Estimated by a model fitted to DFT

At the ML-r²SCAN+rVV10 level, PtSn (10-11) [P6₃/mmc] on a Fe₃Al₂Si₃ (001) [P-1] substrate (remark: this method failed a lab check: work of separation) shows an interface separation energy of 3.42 J m⁻².